Machine-learning estimates, not calculations

| crystal | symmetry | system | theory | remark | result |
|---|---|---|---|---|---|
| monoclinic HfO2 | - | Be_Hf-Mo_Hf pair | surrogate HSE06 | - | defect-pair binding energy for Be_Hf(-2) + Mo_Hf(+1) → Be_Hf–Mo_Hf(-1) 0.79 eV |
| hexagonal La2O3 | - | nearest-neighbour configuration of the C-on-La substitution and the Mn-on-La substitution | ML-predicted HSE06 | - | binding energy (positive if they attract) (C_La(+1) + Mn_La(+2) → C_La–Mn_La(+3)) 0.8 eV |
| SiC | P63mc | vacancy-mediated Ti diffusion, 4H, on C's site, paired with a vacancy of C, charge 0 | estimated HSE06 | - | migration energy 5.49 eV |
| HfSiO4 | I41/amd | interstitial H atom and As substituting for O on neighbouring sites | ML-predicted HSE06 | shallow levels aren't counted | energy of the 0/-2 transition above the valence band top 5.54 eV |
| ZrO2 | - | vacancy-assisted Ga on O sites (with V_O) with charge +1, monoclinic | ML-predicted r2SCAN | - | migration barrier 2.76 eV |
| alpha-quartz SiO2 | P3221 | Te_O substitution beside fluorine at an oxygen site | surrogate HSE06 | - | binding energy (attraction positive) for F_O(+1) + Te_O(+2) → F_O–Te_O(+3) -0.76 eV |
| wurtzite GaN | - | Be on the Ga sublattice immediately neighbouring K occupying one Ga site | ML-predicted HSE06 | shallow levels aren't counted | location of ε(-2/-3) above the valence band edge 2.2 eV |
| zinc-blende ZnS | F-43m | Lu on Zn's site next to Mg on Zn's site | ML-HSE06 | - | complex binding energy with E_F at mid-gap 0.07 eV |
| zinc-blende InP | - | P occupying one In site with Ta at a site normally held by In as its nearest neighbour | surrogate HSE06 | - | binding energy of the +1 complex 0.53 eV |
| bulk 2H-MoS2 | - | 1NN complex of Si at a site normally held by S with an interstitial Cl atom | surrogate HSE06 | - | binding energy for Si_S(-1) + Cl_i(+1) → Si_S–Cl_i(0) 1.44 eV |
| zinc-blende GaAs | F-43m | S_As substitutional defect with the B-on-Ga substitution as its nearest neighbour | ML-estimated HSE06 | - | neutral binding energy -0.27 eV |
| silicon | - | interstitial W atoms, q = +1 | estimated HSE06 | - | long-range migration barrier 1.86 eV |
| h-BN | P63/mmc | yttrium substituting for boron paired with a boron vacancy | ML-estimated HSE06 | shallow levels aren't counted | (-2/-3) level measured from the valence band maximum 5.1 eV |
| corundum (Al2O3) | - | interstitial Cu paired with a single Cl atom replacing O at nearest-neighbour distance | surrogate HSE06 | shallow levels aren't counted | location of ε(+2/0) above the valence band edge 6.59 eV |
| C | Fd-3m | 1NN complex of one Si atom in place of a host C atom with a single Te atom replacing C | ML-predicted HSE06 | - | energy gain upon Si_C(0) + Te_C(+2) → Si_C–Te_C(+2) -1.25 eV |
| rutile TiO2 | - | substitutional Si on the Ti sublattice beside Al on the Ti site | ML-HSE06 | - | energy released by the reaction Al_Ti(-1) + Si_Ti(0) → Al_Ti–Si_Ti(-1) 0.06 eV |